Machine-learning estimates, not calculations

| crystal | space group | system | functional | result |
|---|---|---|---|---|
| wurtzite AlN | P63mc | Hf on Al's site next to interstitial Li | ML-predicted HSE06 | E_bind (neutral pair from neutral constituents, positive = bound) 1.49 eV |
| molybdenite (MoS2) | P63/mmc | Ga-K pair (Ga_Mo–K_i) | ML-estimated HSE06 | E_bind ((Ga_Mo-K_i)× from Ga_Mo′ + K_i•, positive = bound) 0.64 eV |
| 2H-WS2 | P63/mmc | Lu on W's site next to interstitial C | ML-estimated HSE06 | E_bind (neutral pair from neutral constituents, positive = bound) 1.78 eV |
| alpha-quartz SiO2 | P3221 | Fe-Nb pair (Fe_Si–Nb_Si) | estimated HSE06 | E_bind (neutral pair from neutral constituents, positive = bound) 3.63 eV |
| monoclinic Ga2O3 | - | vacancy-K pair (Va_O–K_i) | ML-HSE06 | E_bind ((Va_O-K_i)• from Va_O× + K_i•, positive = bound) 0.22 eV |
| wurtzite BeO | P63mc | Ti-Cr pair (Ti_Be–Cr_i) | surrogate HSE06 | E_bind (EF at midgap, positive = bound) 0.61 eV |
| CuAu-type In0.5Ga0.5As | - | Si-Ta pair (Si_In–Ta_In), compositionally ordered alloy | surrogate HSE06 | E_bind (neutral pair from neutral constituents, positive = bound) 0.01 eV |
| rutile TiO2 | P42/mnm | Fe-N pair (Fe_Ti–N_O) | ML-predicted HSE06 | E_bind ((Fe_Ti-N_O)••••••• from Fe_Ti× + N_O•••••••, positive = bound) 0.43 eV |